Learned estimates of DFT results for possibly hypothetical materials.

| formula | symmetry | method | shear modulus [GPa] |
|---|---|---|---|
| hexagonal Si<sub>9</sub>Ni<sub>7</sub>B<sub>7</sub>Pt | P6<sub>3</sub>/mcm | ML-r²SCAN | 92 |
| Ti4CN3 | P-6m2 | ML-r²SCAN | 201 |
| CaScPd2 | P4/mmm | ML-r²SCAN | 30.6 |
| rhombohedral cesium tantalum fluoride CsTaF<sub>6</sub> | R-3m | ML-r2SCAN+rVV10 | 7.3 |
| triclinic CsKNa<sub>2</sub>V<sub>2</sub>FeCl<sub>12</sub> | P-1 | ML-r2SCAN+U+rVV10 | 10.7 |
| orthorhombic Ca<sub>12</sub>Mg<sub>5</sub>ZnCo<sub>5</sub>Pd | Cmmm | ML-r²SCAN | 17.8 |
| triclinic vanadium molybdenum sulfide VMo<sub>6</sub>S<sub>8</sub> | P1 | ML-r²SCAN | 37.9 |
| trigonal Sc<sub>2</sub>O<sub>2</sub>S | P-3m1 | ML-r2SCAN+rVV10 | 84 |